Formula & Space group & Case & Method & Remark & Result \\
\hline
HgTaMgBr9 & Pcca & - & ML-r2SCAN+rVV10, averaged at 300 K & - & direction-averaged hole mass 3.1 m0 \\
R-3m B(11-20) on I-42d CuGaSe2(110) & - & - & ML-r2SCAN+rVV10 with HSE06 band edges & - & valence band offset ΔE_v (positive if lower in CuGaSe2) 0.8 eV \\
CdSbSe2F & P21/m & - & ML-HSE06+D3 & - & E_f -0.9 eV/atom \\
bismuth selenide & Pnma & O_Bi defect, in the growth that favours it most & ML-r2SCAN+rVV10 with HSE06 band edges & further charges may be stable & formation energy with the Fermi level at midgap 1.5 eV \\
ordered Na0.5Li1.5Se & C2/m & - & ML-r2SCAN meta-GGA & - & low-frequency dielectric constant 9 \\
Mg2Sn2BiSb4Pd16 & P4/mmm & - & ML-r2SCAN meta-GGA & - & plasma energy ħω_p 4.1 eV \\
amorphous Ta51La32S17 oxynitride with 13% N & - & - & ML-r2SCAN with HSE06's shift & a learned potential made the glass; this method failed a lab check & predicted band gap energy by the Tauc method 4.1 eV \\
Zn2Na2Se3 (10-2) & P21/c & - & ML-r2SCAN meta-GGA & - & VBM depth below vacuum 4.8 eV \\
calcium carbonate (010) & P-1 & - & ML-RPBE & - & E_ads of CO (RPBE) -0.1 eV \\
Sr2Cr2F10·H2O (001) & Cmce & - & ML-r2SCAN+U & - & VBM depth below vacuum 6.7 eV \\
GaFe4Co4B3Mo4 & I4/mcm & - & ML-r2SCAN meta-GGA & - & incompressibility 224 GPa \\
In2TaNi (0001) & P-3m1 & - & ML-r2SCAN meta-GGA & - & work function 4.2 eV \\
La2Se2S & Cmme & at 300 K & ML-r2SCAN meta-GGA & - & κ_L (isotopically pure) 2.2 W/(m K) \\
Ru2Co3Ga4Al6O10 & R-3m & - & ML-r2SCAN meta-GGA & - & plasma energy ħω_p 1.9 eV \\
PuCs2B2O7 & C2/c & - & ML-r2SCAN+U and HSE06 & - & ε_∞ 3.0 \\
CrSrNaF6 & P21/c & - & ML-r2SCAN+U+rVV10 & - & E_f -3.5 eV/atom \\
V3Zn2C4 (20-1) & C2/m & - & ML-r2SCAN meta-GGA & - & work function 4.4 eV \\
Ga2Ba2O5 & Pnma & at 300 K & ML-r2SCAN meta-GGA & - & κ_L (isotopically pure) 1.7 W/(m K) \\
SnInF7 (10-1) & P21/c & - & ML-r2SCAN meta-GGA & - & E_surf 0.6 J/m^2 \\
monolayer MoS2 on CoSi2(111) & - & - & ML-r2SCAN+rVV10 & - & work of adhesion W_adh for rigid separation 0.4 J/m^2 \\
glassy Al25.1Si9.5Y3.4O61.9 & - & - & ML-HSE06 hybrid DFT & a learned potential made the glass & predicted energy gap including band tails 5.5 eV \\
film of BaH2 (100) [Pnma] on RuSi (100) [P213] & - & - & ML-r2SCAN+rVV10 & this method failed a lab check & ideal work of separation 2.1 J/m^2 \\
Pt4Ga4ZnSc & I-4m2 & - & ML-r2SCAN meta-GGA & - & plasma energy ħω_p 4.7 eV \\
NiV7F16 & Pmn21 & - & ML-HSE06 hybrid DFT & - & predicted E_g 2.6 eV \\